Rough figures, taken from calculations and perturbed at random.

The approximate HSE06 functional places the binding energy (positive if they attract) (between neutral defects) for an Al–Al defect pair (AlSn–AlSn) in rutile SnO2 (P42/mnm, tetragonal) at 0.61 eV.
If you need the binding energy (positive if they attract) (between neutral defects) for an Y–Y defect pair (YAl–YAl) in sapphire (Al2O3), approximate HSE06 gives -0.05 eV.
If approximate HSE06 is used for a vacancy–Zn defect pair (VO–ZnAl) in alpha-Al2O3 (R-3c, rhombohedral), the resulting binding energy (positive if they attract) (between neutral defects) is about 4.3 eV.
We report the approximate HSE06 binding energy (positive if they attract) (between neutral defects) for As on B's site next to interstitial H in cubic BAs (F-43m) as 1.09 eV.
The approximate HSE06 prediction for the binding energy (positive if they attract) (between neutral defects) of a vacancy–Be defect pair (VAs–BeAl) in AlAs is about 2.47 eV.
If approximate HSE06 is used for a H–vacancy defect pair (H_{i}–V_{O}) in polar orthorhombic HfO2 (Pca21, orthorhombic) (remark: the atom fills the vacancy), the resulting binding energy (positive if they attract) (between neutral defects) is about 2.67 eV.
Approximate HSE06 predicts the binding energy (positive if they attract) (between neutral defects) for a vacancy–Zn defect pair (VO–ZnCu) in Cu2O (Pn-3m, cubic) to be about 0.39 eV.
